Machine-learning estimates, not calculations

{"formula": "Rh(111)/AlF3(10−10)", "xc": "ML-r²SCAN+rVV10", "remark": "this method failed a lab check: a work of adhesion's change between two substrates", "work of separation [J m-2]": 0.25}